BaBr10NiRh2 (C2)
functional: ML-DFT (r2SCAN)
hole effective mass mp*: 4 m_e

F2Ge8Mg7O22 (Pnnm)
functional: ML-DFT (r2SCAN)
hole effective mass mp*: 5 m_e

H18N11O4 (P2_1)
functional: ML-r2SCAN+rVV10
hole effective mass mp*: 18 m_e

Ca6Fe4O30Sb5Sc5 (P1)
functional: ML-DFT (r2SCAN)
hole effective mass mp*: 39 m_e

LaO4Zr2 (C2/c)
functional: ML-r2SCAN+U
hole effective mass mp*: 1.9 m_e

orthorhombic AlO3Tm
functional: ML-r2SCAN+U
hole effective mass mp*: 2.6 m_e

CuO3Pb (P2)
functional: ML-DFT (r2SCAN)
hole effective mass mp*: 4 m_e

C6H6BBrO2 (P-1)
functional: ML-r2SCAN+rVV10
hole effective mass mp*: 5 m_e

Bi2GeSe4 (R-3m)
functional: ML-r2SCAN+rVV10
hole effective mass mp*: 0.4 m_e

Br3Sc (P6_3/mmc)
functional: ML-r2SCAN+rVV10
hole effective mass mp*: 1.1 m_e

LiNdSeS (R3m)
functional: ML-DFT (r2SCAN)
hole effective mass mp*: 1.0 m_e

Nb3TeCl7 (P3m1)
functional: ML-r2SCAN+rVV10
hole effective mass mp*: 8 m_e

AsClO2Sr (Cmcm)
functional: ML-r2SCAN+rVV10, averaged at 300 K
⟨mh*⟩: 2.6 m_e

RbTeF5 (Pnma)
functional: ML-DFT (r2SCAN)
hole effective mass mp*: 9 m_e

Br9F7IrK6Mg3 (Immm)
functional: ML-DFT (r2SCAN)
hole effective mass mp*: 4 m_e

ordered Al0.125In0.875As0.5P0.5 (F-43m)
functional: ML-DFT (r2SCAN)
hole effective mass mp*: 0.5 m_e

Ca3Cu2O5 (Immm)
functional: ML-DFT (r2SCAN)
hole effective mass mp*: 0.9 m_e

Ag2F6PdSr (C2/m)
functional: ML-DFT (r2SCAN)
hole effective mass mp*: 6 m_e

CsHf2N3 (I4/mmm)
functional: ML-DFT (r2SCAN)
hole effective mass mp*: 0.7 m_e

Ac2MnO8Sb (P-1)
functional: ML-r2SCAN+U
hole effective mass mp*: 5 m_e

Na2GeS3 (C2/m)
functional: ML-r2SCAN+rVV10
hole effective mass mp*: 1.8 m_e

Cr2Ge3O12Sb3 (R-3)
functional: ML-r2SCAN+U
hole effective mass mp*: 2.9 m_e

Cs2I6Pu (Fm-3m)
functional: ML-r2SCAN+rVV10
hole effective mass mp*: 1.5 m_e

GeO4Ti (P2_1/c)
functional: ML-DFT (r2SCAN)
hole effective mass mp*: 1.7 m_e